# Values estimated by a neural network

a-La₀.₈₆Ba₀.₁₄O₁.₄₃
functional: ML-r²SCAN
remark: a learned potential made the glass
ε_s: 24

WSeS in Pm
functional: ML-HSE06
predicted electronic band gap: 1.5 eV

amorphous SiO₂/HfO₂ gate stack with 50% Lu–50% Zr oxide dipole layer
functional: ML-r²SCAN
remark: a learned potential made the glass; this method failed a lab check; the HfO2 is largely crystalline
threshold voltage shift: -0.14 V

ZnAl₂O₄(001) (spinel structure) covered by K(110)
functional: ML-r2SCAN+rVV10 with HSE06 band edges
n-SBH: 1.1 eV

a-Zr₀.₅₅Nb₀.₂₃Ti₀.₂₂O₂.₁₂
functional: ML-r²SCAN
remark: a learned potential made the glass
ε_s: 25

Sc₄Ti₄NbV₄C₈ in I4̄m2, (114) facet
functional: ML-r2SCAN+rVV10
surface energy σ: 2.2 J/m2

R-3m Ba3V2O8(0001) on Fm-3m CaSe(100)
functional: ML-r2SCAN+rVV10 with HSE06 band edges
ΔE_v (Ba₃V₂O₈ relative to CaSe): -2.9 eV

Tl₂SiTe₄ in Pnma
functional: ML-r2SCANh
ε_inf: 10

junction between Ga₀.₅₆₂₅In₀.₄₃₇₅As and In₀.₁₈₇₅Al₀.₃₁₂₅Ga₀.₅As, coherently strained to (001)-oriented Hg₀.₆₈₇₅Zn₀.₃₁₂₅Se
functional: ML-HSE06+SOC
remark: this method failed a lab check
ΔE_c (In₀.₁₈₇₅Al₀.₃₁₂₅Ga₀.₅As relative to In₀.₄₃₇₅Ga₀.₅₆₂₅As): 0.4 eV

IrSi(010) (MnP structure) covered by Mg(0001)
functional: ML-r2SCAN+rVV10
remark: this method failed a lab check
interface separation energy: 2.8 J/m2

a-Ta₀.₆Ge₀.₄O₂.₃
functional: ML-r2SCAN+rVV10
remark: a learned potential made the glass
mass density ρ_m: 6.1 g cm⁻³

Ta₃Ge₂SbO₁₄ in P2₁
functional: ML-r2SCAN+rVV10
bulk modulus B_0: 166 GPa

monolayer Bi₂Te₃ supported on TaC(100)
functional: ML-r2SCAN+rVV10 with HSE06 band edges
remark: this method failed a lab check
n-SBH: -0.9 eV

amorphous tantalum strontium titanium oxynitride (Ta₀.₇₈Sr₀.₁₈Ti₀.₀₄O₁.₃₄₅N₀.₅₇₇)
functional: ML-HSE06
remark: a learned potential made the glass
predicted electronic band gap taking tail states into account: 3.4 eV

Sr₃Ni₅Ag₁₅GeS₈ in P1
functional: ML-r²SCAN
bulk resistivity at room temperature: 85 μΩ-cm

a-La₀.₃₅Al₀.₂₈Sr₀.₂Si₀.₁₇O₁.₄₈
functional: ML-HSE06
remark: a learned potential made the glass
predicted electronic band gap taking tail states into account: 5.2 eV